ML-r²SCAN+rVV10 with HSE06 band edges predicts that rhombohedral YOF (0001) grown on cubic PrN (100) (remark: 4f levels left out) has a valence offset (film less substrate) of -4.33 eV. ML-r²SCAN+rVV10 with HSE06 band edges predicts that orthorhombic FeP<sub>2</sub> (101) grown on layered perovskite Ca<sub>3</sub>Ti<sub>2</sub>O<sub>7</sub> (100), fit 2 has a valence offset (film less substrate) of 2.80 eV. ML-r²SCAN+rVV10 with HSE06 band edges predicts that cubic CaO (100) grown on orthorhombic Zn<sub>2</sub>SnO<sub>4</sub> (001) [spinel (100)] has a valence offset (film less substrate) of 0.08 eV. ML-r²SCAN+rVV10 with HSE06 band edges gives rhombohedral RbLaSe<sub>2</sub> (10-11) grown on rhombohedral Al<sub>2</sub>O<sub>3</sub> (0001) a valence offset (film less substrate) of 2.08 eV. ML-r²SCAN+rVV10 with HSE06 band edges predicts that trigonal BaMg<sub>2</sub>P<sub>2</sub> (0001) grown on rhombohedral Al<sub>4</sub>C<sub>3</sub> (0001) has a valence offset (film less substrate) of 0.15 eV. ML-r²SCAN+rVV10 with HSE06 band edges gives t-HfO<sub>2</sub> (100) grown on cubic GaAs (100) a valence offset (film less substrate) of -3.95 eV. ML-r²SCAN+rVV10 with HSE06 band edges gives cubic Ca<sub>3</sub>BiN (100) grown on cubic BaF<sub>2</sub> (110) a valence offset (film less substrate) of 7.04 eV. ML-r²SCAN+rVV10 with HSE06 band edges gives P-3m1 SrMg2As2(0001) on P41212 SiO2(001) a valence offset (film less substrate) of 4.21 eV. ML-r²SCAN+rVV10 with HSE06 band edges gives cubic Na<sub>2</sub>Se (110) grown on hexagonal MoSe<sub>2</sub> (0001), fit 2 a valence offset (film less substrate) of -0.17 eV. ML-r²SCAN+rVV10 with HSE06 band edges predicts that cubic Rb<sub>2</sub>PbCl<sub>6</sub> (110) grown on tetragonal AlInAs<sub>2</sub> (100) [zincblende (110)] has a valence offset (film less substrate) of -2.19 eV. ML-r²SCAN+rVV10 with HSE06 band edges gives Pm-3m BaZrO3(100) on R-3c Al2O3(0001) a valence offset (film less substrate) of 0.86 eV. ML-r²SCAN+rVV10 with HSE06 band edges gives cubic CdTe (100) grown on rhombohedral GeSb<sub>2</sub>Te<sub>4</sub> (0001) a valence offset (film less substrate) of -0.04 eV.